README: all listed values are machine-learned estimates of what the stated method would give and should not be cited as calculations or measurements. Some random noise has been added.

For the solute segregation energy (energy with the dopant at its preferred interface site less that with it in the semiconductor) for a single Fe interstitial at the interface of Si(001) with an overlayer of BaSi6 (remark: an idealized interface), the ML-r2SCAN value is -0.42 eV.
With the ML-r2SCAN functional, the dopant segregation energy (best interface site relative to the semiconductor interior, negative if the interface is preferred) for a single Cu interstitial at the amorphous Ti0.6Zn0.4O1.6/SiGe(001) interface (remark: an idealized interface; a learned potential made the glass) works out to -1.0 eV.
Within the ML-r2SCAN approximation, the segregation energy (minimum dopant energy over interface sites minus its energy within the semiconductor) for Bi occupying one Ge site sitting between the Y3Si5 film and the Ge(111) surface (remark: an idealized interface) takes the value -1.0 eV.
Density functional theory with ML-r2SCAN puts the interfacial dopant segregation energy for an interstitial W atom at the interface between La and SiGe(110) (remark: an idealized interface) at -2.2 eV.
The ML-r2SCAN prediction for the minimum segregation energy (interface minus semiconductor interior, at the most favourable site) of Zr2Si (relaxed from COD 2310931) on Ge(001) with Mg on the Ge sublattice at the interface (remark: an idealized interface) is -2.06 eV.
The ML-r2SCAN segregation energy (dopant energy at the best interface site minus that inside the semiconductor) for the La4Rh3/Si(111) interface with interstitial Cr (remark: an idealized interface) is -1.93 eV.
Estimated segregation energy per dopant atom for Zn on the Ge sublattice placed at the W-on-Ge(001) interface (remark: an idealized interface) (ML-r2SCAN): -0.8 eV.
The segregation energy (dopant energy at the best interface site minus that inside the semiconductor) that ML-r2SCAN assigns to a single vanadium interstitial at the Si(001) face beneath a layer of K (remark: an idealized interface) is -1.1 eV.
With the ML-r2SCAN functional, the best-site segregation energy for Ag at an interstitial site at the interface that Ge(110) forms with Hf5Si3 (Mn5Si3 type) (remark: an idealized interface) works out to -1.98 eV.
Note on Bi occupying one Si site placed at the LaGa2-on-Si(001) interface (remark: an idealized interface): segregation energy with ML-r2SCAN is -1.2 eV.
Note on substitutional C on the Ge site in the interfacial region of VSi2/Ge(110) (remark: an idealized interface): segregation energy (final minus initial energy as the dopant leaves the semiconductor interior for the best interface site) with ML-r2SCAN is -1.2 eV.
In the case of the Pd_i defect at the junction of YSi and Ge(110) (remark: an idealized interface), the interface segregation energy (referenced to the dopant inside the semiconductor, negative if the best interface site attracts it) from ML-r2SCAN is -2.11 eV.
In the ML-r2SCAN description of the EuSi2 (ThSi2 type)/Ge(110) interface with an interstitial Ag atom (remark: an idealized interface), the segregation energy is -2.40 eV.
